| Crystal | Symmetry | Method | Remark | Result |
|---|---|---|---|---|
| crystalline Ru3Hf on amorphous ZrO2 with 4.5 O/nm² between them | - | ML-r2SCAN meta-GGA | a learned potential made the glass | unrelaxed work of separation 3.74 J/m² |
| In0.6875Ga0.3125As0.8125Sb0.1875/InSb interface grown on InAs0.5625P0.4375(001) | - | ML-HSE06 + SOC | this method failed a lab check | electron barrier from the first layer into the second 0.60 eV |
| BaSr3O4 | Cmmm | ML-r2SCAN meta-GGA | - | static permittivity 25.4 |
| rhombohedral Ni1 O3 Pd1 | R3 | ML-r2SCAN+U and HSE06 | - | electronic permittivity 9.2 |